Estimated by a model fitted to DFT

With surrogate r2SCAN, we obtain for In on interstitial sites in charge state +1 in ZrO2 (tetragonal) a diffusion barrier of 1.27 eV. Calculations on migration of interstitial Hf in SiC (space group F-43m) (3C, charge +2) with ML-estimated r2SCAN yield a migration barrier of 1.93 eV. Calculations on a single N atom replacing O paired with substitutional Sb on the Ga site at nearest-neighbour distance in InGaZnO4 (space group P2/m) (an ordered alloy) with estimated HSE06 (remark: shallow levels aren't counted) yield a CBM-referenced depth of ε(+7/+2) of 2.66 eV. Calculations on Ti on interstitial sites carrying total charge +2 in SnO (space group P4/nmm) (tetragonal) with ML-r2SCAN yield an activation energy for migration of 1.02 eV. Calculations on K on Hf's site next to interstitial Li in monoclinic HfO2 with ML-HSE06 (remark: shallow levels aren't counted) yield a E(+1/0) − E_VBM of 0.85 eV. With ML-predicted HSE06, we obtain for interstitially diffusing Ti in the +2 charge state in Si (space group Fd-3m) (diamond-cubic) a kinetic barrier to long-range diffusion of 1.54 eV. With ML-estimated HSE06, we obtain for the Al_N-Li_Al complex in wurtzite AlN (remark: shallow levels aren't counted) a +5/+4 charge-state transition energy above the VBM of 0.23 eV. Calculations on mobile interstitial Br carrying total charge +1 in ZnSe (zinc-blende) with ML-HSE06 yield a migration barrier of 0.66 eV. Calculations on Lu on Ga's site next to Si on Ga's site in monoclinic Ga2O3 with ML-estimated HSE06 yield a binding energy for E_F pinned at the host's own trapped hole's level of 0.08 eV. With estimated HSE06, we obtain for Ag at an Al site paired with Fe replacing a La atom in rhombohedral perovskite LaAlO3 (remark: shallow levels aren't counted) a -3/-4 charge-state transition energy above the VBM of 5.22 eV. With ML-predicted HSE06, we obtain for a nearest-neighbor pair of a Cu interstitial and a Mg_Si substitution in α-quartz SiO2 a binding energy (Fermi level at the conduction band's bottom) of -0.39 eV. With ML-HSE06, we obtain for the Sc_Hf-Li_i complex in Hf0.5Zr0.5O2 in hafnia's polar orthorhombic form, with Hf and Zr in alternate (001) planes (remark: shallow levels aren't counted) a (+1/0) level measured from the valence band maximum of 0.53 eV. Calculations on one Si atom in place of a host Ga atom and F at a site normally held by As side by side in In0.5Ga0.5As, with In and Ga in alternate (001) planes (the real alloy is mostly random) with surrogate HSE06 yield a binding energy (positive if they attract) (between neutral defects) of 0.57 eV. Calculations on the Sc_Be substitutional defect and the Na interstitial side by side in wurtzite BeO with estimated HSE06 yield a binding energy (attraction positive) for Sc_Be(-1) + Na_i(0) → Sc_Be–Na_i(-1) of 2.07 eV. With surrogate HSE06, we obtain for the As_N-F_i complex in wurtzite GaN (space group P63mc) a binding energy at E_F = the valence band's top of 1.68 eV. Calculations on C occupying one Hf site and the Nb_Si substitutional defect side by side in HfSiO4 (space group I41/amd) with ML-estimated HSE06 yield a fixed-charge binding energy (q = -3) of 2.33 eV.